Surrogate-model predictions

## I4/mcm dicobalt boride (101)/R-3m RbTmO2(0001)
surrogate r²SCAN+rVV10 results
remark: this method failed a lab check: work of separation
work of separation per unit area: 0.45 J/m2